Surrogate-model predictions

* La2Ni3P4 in P-4m2: ML-DFT-r2SCAN interband imaginary permittivity ε″ at 1.25 eV 17.1
* Pr4Cl3Au in Pmm2: ML-DFT-r2SCAN interband imaginary permittivity ε″ at 1.25 eV 20.1
* tetragonal AlLi$_{2}$V in No. 123: ML-DFT-r2SCAN interband imaginary permittivity ε″ at 1.25 eV 24.3
* orthorhombic Nb$_{4}$Ti$_{3}$V in No. 71: ML-DFT-r2SCAN interband imaginary permittivity ε″ at 1.25 eV 33.5
* tetragonal Ag$_{2}$MgSe$_{4}$Sn in No. 111: ML-DFT-r2SCAN interband imaginary permittivity ε″ at 1.25 eV 2.82
* orthorhombic Al$_{4}$Ga$_{4}$P$_{4}$TaV in No. 65: ML-DFT-r2SCAN interband imaginary permittivity ε″ at 1.25 eV 23.0
* orthorhombic Ca$_{2}$LaSi$_{4}$ in No. 71: ML-DFT-r2SCAN interband imaginary permittivity ε″ at 1.25 eV 18.3
* tetragonal B$_{6}$Ru$_{7}$Sc$_{4}$ in No. 115: ML-DFT-r2SCAN interband imaginary permittivity ε″ at 1.25 eV 26.2
* rhombohedral LuMg$_{6}$S$_{8}$ in No. 148: ML-DFT-r2SCAN interband imaginary permittivity ε″ at 1.25 eV 1.62
* tetragonal NiP$_{2}$Zr in No. 100: ML-DFT-r2SCAN interband imaginary permittivity ε″ at 1.25 eV 29.8
* orthorhombic Al$_{11}$Zr$_{3}$ in No. 71: ML-DFT-r2SCAN interband imaginary permittivity ε″ at 1.25 eV 39.3
* monoclinic RhS$_{2}$TeY$_{4}$ in No. 10: ML-DFT-r2SCAN interband imaginary permittivity ε″ at 1.25 eV 7.9
* orthorhombic Al$_{5}$Re$_{3}$Sm$_{4}$ in No. 20: ML-DFT-r2SCAN interband imaginary permittivity ε″ at 1.25 eV 32.2
* tetragonal Ag$_{2}$CFeZn in No. 99: ML-DFT-r2SCAN interband imaginary permittivity ε″ at 1.25 eV 32.1
* orthorhombic N$_{9}$Sc$_{2}$YZr$_{7}$ in No. 47: ML-DFT-r2SCAN interband imaginary permittivity ε″ at 1.25 eV 4.68
* tetragonal Ga$_{2}$LaSi$_{3}$ in No. 139: ML-DFT-r2SCAN interband imaginary permittivity ε″ at 1.25 eV 36.4
* cubic HfPdRhSc in No. 216: ML-DFT-r2SCAN interband imaginary permittivity ε″ at 1.25 eV 11.1
* orthorhombic GeTi$_{2}$Zr in No. 63: ML-DFT-r2SCAN interband imaginary permittivity ε″ at 1.25 eV 27.6
* tetragonal CuNi$_{2}$Zr$_{2}$ in No. 127: ML-DFT-r2SCAN interband imaginary permittivity ε″ at 1.25 eV 27.7
* Sr2Pd6Cr3 in P-62m: ML-DFT-r2SCAN interband imaginary permittivity ε″ at 1.25 eV 25.6
* tetragonal Ge$_{2}$InLa$_{2}$Pd$_{5}$ in No. 127: ML-DFT-r2SCAN interband imaginary permittivity ε″ at 1.25 eV 20.5
* monoclinic Ca$_{12}$Ga$_{12}$LaSr$_{3}$ in No. 12: ML-DFT-r2SCAN interband imaginary permittivity ε″ at 1.25 eV 28.9
* rhombohedral BaCuMgPt in No. 160: ML-DFT-r2SCAN interband imaginary permittivity ε″ at 1.25 eV 20.0
* hexagonal Ca$_{6}$Hf$_{2}$Rh in No. 189: ML-DFT-r2SCAN interband imaginary permittivity ε″ at 1.25 eV 25.4
* tetragonal PdRh$_{2}$YZn$_{2}$ in No. 129: ML-DFT-r2SCAN interband imaginary permittivity ε″ at 1.25 eV 29.0
* tetragonal CrHfSc$_{6}$ in No. 123: ML-DFT-r2SCAN interband imaginary permittivity ε″ at 1.25 eV 25.9
* tetragonal CMgScZr$_{2}$ in No. 123: ML-DFT-r2SCAN interband imaginary permittivity ε″ at 1.25 eV 18.0
* orthorhombic Pt$_{6}$Pu$_{3}$Rh$_{5}$Ti in No. 71: ML-DFT-r2SCAN interband imaginary permittivity ε″ at 1.25 eV 40.7
* PtGe2 in I4/mmm: ML-DFT-r2SCAN interband imaginary permittivity ε″ at 1.25 eV 27.8
* orthorhombic Ca$_{3}$Cu$_{4}$In$_{4}$ in No. 71: ML-DFT-r2SCAN interband imaginary permittivity ε″ at 1.25 eV 24.1
* orthorhombic Al$_{2}$Bi$_{11}$Ca$_{4}$In$_{6}$ in No. 65: ML-r²SCAN+rVV10 interband imaginary permittivity ε″ at 1.25 eV 36.7
* hexagonal BLiPd$_{2}$Pt in No. 189: ML-DFT-r2SCAN interband imaginary permittivity ε″ at 1.25 eV 27.0